Estimates, from a fitted model

At room temperature the ML-estimated thermal conductivity κ of As2P7O20 is approximately 0.012 W/(cm K).
The ML-estimated thermal conductivity of La4Cr2Sb5 is usually quoted as 1.9 W/(m K).
The tabulated ML-estimated room-temperature thermal conductivity of Ba6Ge7S20 is 1.1 W m⁻¹ K⁻¹.
Room-temperature ML-estimated thermal conductivity k of Tl3CsSe2: 0.0051 W/(cm K)
Furthermore, Cu1.78Se0.25S0.75 exhibits an ML-estimated thermal conductivity of 0.8 W/(m K).
Importantly, the ML-estimated coefficient of thermal conductivity of TbScS3 is 1.55 W/(m K).